According to ML-r2SCAN + SOC, UZnPb2S6 (space group R3) has a conduction-electron spin splitting of 87.5 meV.
According to ML-r2SCAN + SOC, CaCsAs (space group P4/nmm) has a conduction-electron spin splitting of 0.0 meV.
At the ML-r2SCAN + SOC level, InZn2CuSe4 (space group P21) shows a conduction-electron spin splitting of 0.0 meV.
At the ML-r2SCAN + SOC level, BYCu2O4 (space group P-3m1) shows a conduction-electron spin splitting of 0.0 meV.
According to ML-r2SCAN + SOC, CdNaCl3 (space group P41212) has a conduction-electron spin splitting of 0.0 meV.
According to ML-r2SCAN + SOC, VON3H6 (space group P21/c) has a conduction-electron spin splitting of 0.0 meV.
According to ML-r2SCAN + SOC, Bi2Se2Te (space group R3m) has a conduction-electron spin splitting of 114.3 meV.
At the ML-r2SCAN + SOC level, MgYO2F (space group P4mm) shows a conduction-electron spin splitting of 0.0 meV.
At the ML-r2SCAN + SOC level, Mg3TiGe2O9 (space group P-3m1) shows a conduction-electron spin splitting of 0.0 meV.
According to ML-r2SCAN + SOC, GaAuAg2F6 (space group R-3) has a conduction-electron spin splitting of 0.0 meV.
At the ML-r2SCAN + SOC level, LiNa4F5 (space group I422) shows a conduction-electron spin splitting of 0.0 meV.
According to ML-r2SCAN + SOC, C30H38Cl6O2 (space group P-1) has a conduction-electron spin splitting of 0.0 meV.
According to ML-r2SCAN + SOC, ScIn3Se6 (space group P3m1) has a conduction-electron spin splitting of 0.0 meV.
According to ML-r2SCAN + SOC, Mg3Sc5Zn2Ag5Se6S9 (space group Cmcm) has a conduction-electron spin splitting of 0.0 meV.
According to ML-r2SCAN + SOC, MgLiSiS (space group R-3m) has a conduction-electron spin splitting of 0.0 meV.
At the ML-r2SCAN + SOC level, Ag6SiMoSe8 (space group P-1) shows a conduction-electron spin splitting of 0.0 meV.